A fitted model's guesses for materials that may not exist (not first-principles results):

We ran ML-r2SCAN+rVV10 on the (1110) face of Hg5TeS4 in I-4m2, No. 119 and found that its mean tensile surface stress (τ_11 + τ_22)/2 is 0.2 N/m. We ran ML-r²SCAN on Sr2GeS8O28 in P21/c, No. 14 and found that its estimated change in band gap per unit volumetric strain is -1.2 eV. When the (010) surface of Eu5Bi4P4 in C2/m is calculated with ML-r²SCAN, the mean tensile surface stress (τ_11 + τ_22)/2 is 0.3 N/m. We ran ML-r²SCAN on Ca3IrPd2Sn3 in P-62m, No. 189 and found that its interband ε_2 at 1.5 eV is 19. When GdHoB2O6 in P-42m, No. 111 (at 300 K) is calculated with ML-r²SCAN, the 100 × τ_4ph⁻¹/τ_total⁻¹ for heat-carrying modes is 8. We ran ML-r²SCAN on Lu2TiO5 in Pnma, No. 62 (at 300 K) and found that its median τ of heat-carrying phonons is 25 ps. When AlV(P2O7)2 in P1, No. 1 is calculated with ML-HSE, the below-bandgap Fresnel reflectance is 0.08. We ran ML-r²SCAN on ScLaRh2 in P4/mmm and found that its elastic constant C13 is 91 GPa.